an ML model of a dielectric-dependent hybrid + SOC gives the interface of BaTiO$_{3}$ with LaSc$_{x}$Lu$_{1-x}$O$_{3}$ (x = 0.75) (substrate: SrSnO$_{3}$(001)) (remark: this method failed a lab check) an E$_{c}$(LaSc$_{0.75}$Lu$_{0.25}$O$_{3}$) - E$_{c}$(BaTiO$_{3}$) of 2.99 eV.
an ML model of a dielectric-dependent hybrid + SOC gives the interface of β-(Al$_{x}$Ga$_{1-x}$)$_{2}$O$_{3}$ (x = 0.125) with β-Al$_{x}$In$_{1-x}$GaO$_{3}$ (x = 0.5) (substrate: β-Al$_{0.5}$Ga$_{1.5}$O$_{3}$(−201)) (remark: this method failed a lab check) an E$_{c}$(β-Al$_{0.5}$In$_{0.5}$GaO$_{3}$) - E$_{c}$(β-Al$_{0.25}$Ga$_{1.75}$O$_{3}$) of -0.14 eV.
an ML model of a dielectric-dependent hybrid + SOC gives the interface of β-AlIn$_{x}$Ga$_{1-x}$O$_{3}$ (x = 0.5) with β-AlGaO$_{3}$ (substrate: β-In$_{0.25}$Ga$_{1.75}$O$_{3}$(010)) (remark: this method failed a lab check) an E$_{c}$(β-AlGaO$_{3}$) - E$_{c}$(β-AlIn$_{0.5}$Ga$_{0.5}$O$_{3}$) of 0.91 eV.
an ML model of a dielectric-dependent hybrid + SOC gives the interface of AgNbO$_{3}$ with NaSb$_{x}$Nb$_{1-x}$O$_{3}$ (x = 0.5) (substrate: LSAT(001)) (remark: this method failed a lab check) an E$_{c}$(NaSb$_{0.5}$Nb$_{0.5}$O$_{3}$) - E$_{c}$(AgNbO$_{3}$) of 1.28 eV.